All values below are estimates from a machine-learned model of what the named method would give, not calculations or measurements. Some random noise has been added.

Here the Eb for neutral pair from neutral constituents (positive = bound) for a pair made of a Ge-on-Al substitution and B in an interstitial position in theta-aluminum(III) oxide is given by ML-estimated hybrid DFT (HSE06) as 1.7 eV.
For Ni(111)/Y₂O₃(110) (bixbyite structure) with 3.8 atoms of hydrogen per square nanometre between film and substrate (remark: not checked against measurements), we find the ML-estimated DFT (r2SCAN) relaxed work of separation to be 1.12 J m⁻².
Question: For the Ti_Si-Pd_Si complex in silicon, what is the pairing energy (neutral defects, energy released on pairing) in ML-estimated hybrid DFT (HSE06)? Answer: about 1.01 eV.
The bulk-to-interface transfer energy (dopant energy at the best interface site minus that in the semiconductor) that ML-estimated DFT (r2SCAN) assigns to an interface between PdAs₂ and Si(001) containing interstitial oxygen (remark: an idealized interface) is -0.7 eV.
ML-estimated DFT (r2SCAN) puts the work of separation for Zn(0001) on Li₂O(110) (antifluorite structure) with nitrogen at a coverage of 0.20 ML trapped beneath the film (remark: not checked against measurements) at about 0.9 J m⁻².
For reference, the ML-estimated hybrid DFT (HSE06) sequential binding energy (energy with which the preformed neutral cluster holds one further neutral interstitial) for diamond cubic silicon containing interstitial palladium attached to a monovacancy with two Ga substituted in its first shell is about 3.37 eV.
Turning to the arsenic-on-Si substitution at the SiGe(001) face beneath a layer of Os (remark: an idealized interface), the ML-estimated DFT (r2SCAN) energy of segregation (dopant at the optimal interface site minus dopant in the semiconductor) amounts to -0.8 eV.
For reference, the ML-estimated hybrid DFT (HSE06) interstitial-to-cluster binding energy for a single fluorine interstitial bound to a vacancy with two Sb on neighbouring lattice sites in Ge (remark: all defects neutral) is 1.3 eV.
The entry for Zn in an interstitial position adjacent to Nb in an interstitial position in 4H-carborundum records the ML-estimated hybrid DFT (HSE06) binding energy (positive if bound) for neutral defects as about 1.74 eV.
For the total complex binding energy (summed formation energies of the neutral constituents minus that of the neutral cluster) of a vacancy decorated with one Sb and three Mg on adjacent substitutional sites in Si, ML-estimated hybrid DFT (HSE06) yields 6.24 eV.
If you need the capture energy (drop in energy on adding one neutral interstitial to the neutral cluster) for a single vanadium interstitial trapped by a cluster of three C substituted next to a vacancy in diamond cubic Si (Fd-3m), ML-estimated hybrid DFT (HSE06) gives about 3.78 eV.
System: the V_Si–Cu_Si pair in quartz (SiO2) (P3221); functional: ML-estimated hybrid DFT (HSE06); binding energy (positive if they attract) (between neutral defects): about 2.44 eV.
Based on ML-estimated DFT (r2SCAN), the interfacial dopant segregation energy for the chromium interstitial in the interfacial region of ErGa₃/Ge(001) (remark: an idealized interface) is estimated at -2.4 eV.
According to ML-estimated hybrid DFT (HSE06), the binding energy of the complex (positive if bound) for neutral defects for a Sb substitutional on Ge next to a Bi substitutional on Si in zinc blende SiGe (F-43m, ordered arrangement of the alloy atoms) equals 0.27 eV.
In the case of O on Te's site next to Si on Te's site in ZnTe (F-43m), the binding energy (positive if they attract) (between neutral defects) from ML-estimated hybrid DFT (HSE06) is 0.08 eV.
Evaluating the relaxed film-substrate work of separation for the AgMg(110)/W₂B(101) (CuAl2 structure) boundary decorated with 4.1 atoms/nm² of sulfur (remark: not checked against measurements) with ML-estimated DFT (r2SCAN) gives 1.4 J m⁻².
